Values estimated by a neural network for real and hypothetical materials (not calculations):

Calculations on CrPd12Sn3 (P2221) with ML-HSE06 yield a predicted Eg of 0.00 eV.
Calculations on S₂Y (C2/m) with ML-HSE06 yield a predicted Eg of 2.59 eV.
Calculations on TlBa2PuF8 (Pn-3m) with ML-HSE06 yield a predicted Eg of 3.23 eV.
With ML-G0W0 with spin-orbit coupling, we obtain for GaPoI (Pnma) a predicted Eg of 1.94 eV.
With ML-HSE06, we obtain for CoF₈Hg₂Na (Cmmm) a predicted Eg of 3.22 eV.
Calculations on CuNb₂O₆ (C2) with an ML model of an optimally tuned hybrid with spin-orbit coupling yield a predicted Eg of 3.44 eV.
Calculations on ordered Li₃Mg₀.₅Zn₁.₅F₇ (Fd3̄m) with ML-HSE06 yield a predicted Eg of 7.73 eV.
With ML-HSE06, we obtain for Co₂Hg₅S₈ (I4/mmm) a predicted Eg of 0.76 eV.
Calculations on Sr3Rh2Sb3 (Cmcm) with ML-HSE06 yield a predicted Eg of 0.00 eV.
With ML-HSE06, we obtain for Sr6La2Al5Ta3O24 (R-3m) a predicted Eg of 5.02 eV.
Calculations on CoNi₂Te₂ (R3̄m) with ML-HSE06 yield a predicted Eg of 0.00 eV.
With ML-HSE06, we obtain for K2NaCoH6 (Fm-3m) a predicted Eg of 4.25 eV.
Calculations on Bi₃EuH₆O₁₈Sb₂ (P2₁/c) with ML-evGW0 yield a predicted Eg of 3.11 eV.
Calculations on F₈Nb₂S (P2/c) with ML-HSE06 yield a predicted Eg of 3.42 eV.
With ML-HSE06, we obtain for CsHgS (C2/m) a predicted Eg of 2.28 eV.
With ML-HSE06, we obtain for Cu₃Mn₃O₁₄Ta₂ (P1̄) a predicted Eg of 2.19 eV.
Calculations on AsGeMo₂Se₄ (P6̄) with ML-HSE06 yield a predicted Eg of 1.07 eV.
Calculations on HfO₄Ta₃ (P6̄m2) with ML-HSE06 yield a predicted Eg of 0.00 eV.
Calculations on Zn2VO4F (Pmn21) with ML-HSE06 yield a predicted Eg of 4.64 eV.
With ML-HSE06, we obtain for B₁₇Cl₂H₁₃NO₄ (P1̄) a predicted Eg of 4.42 eV.
Calculations on Al₂Ba₃Si₃ (Cmcm) with ML-HSE06 yield a predicted Eg of 0.00 eV.
Calculations on Na2CeHf2Ag4I6Cl12 (P-1) with ML-DD-RSH-CAM with spin-orbit coupling yield a predicted Eg of 2.25 eV.
Calculations on CoPd2C4 (C2/m) with ML-HSE06 yield a predicted Eg of 0.00 eV.
Calculations on AlClH₂₁NO₁₆ (I4̄m2) with ML-HSE06 yield a predicted Eg of 6.35 eV.
Calculations on C₂H₁₀F₇N₂Ta (C2/c) with ML-HSE06 yield a predicted Eg of 7.29 eV.
With ML-HSE06, we obtain for RaSe₂Zn (P4₂/m) a predicted Eg of 2.72 eV.
With ML-G0W0 with spin-orbit coupling, we obtain for Co₄Nb₂O₉ (P6₃/m) a predicted Eg of 2.67 eV.
Calculations on GaGe₂O₆Tl (C2/c) with ML-HSE06 yield a predicted Eg of 4.30 eV.
With ML-HSE06, we obtain for CF₃NNa₄O (I4mm) a predicted Eg of 5.57 eV.
Calculations on LiCr4Mo(CO)20(C2HNF2)3(CN)F2 (P1) with ML-HSE06 yield a predicted Eg of 2.41 eV.
Calculations on Br₇Rb₃Tl₄ (Cmmm) with ML-HSE06 yield a predicted Eg of 3.52 eV.
Calculations on S₈SrTa₄ (C2/m) with ML-HSE06 yield a predicted Eg of 0.00 eV.